Estimated by a model fitted to DFT

ML-predicted r2SCAN+rVV10 run on Fm-3m Ca(100) on Fd-3m LaMg2(100) finished: ideal work of separation (W_sep) = 1.25 J m-2